Machine-learning estimates, not calculations

| Formula | Symmetry | System | Theory | Remark | Result |
|---|---|---|---|---|---|
| zinc-blende CdTe | F-43m | Ag on Cd's site next to interstitial F | ML-estimated HSE06 | shallow levels aren't counted | position of the 0/-1 level above the VBM 0.5 eV |
| HfSiO4 | I41/amd | Fe_Si-Ge_Si complex | ML-predicted HSE06 | shallow levels aren't counted | transition level above valence band (-2/-4) 6.41 eV |
| 4H-SiC | - | complex of N at a site normally held by Si and P on the Si sublattice at nearest-neighbour separation | ML-HSE06 | shallow levels aren't counted | thermodynamic +2/+1 level above the valence band 1.31 eV |
| m-HfO2 | - | Al_Hf-B_Hf complex | surrogate HSE06 | shallow levels aren't counted | transition level above valence band (-3/-4) 5.55 eV |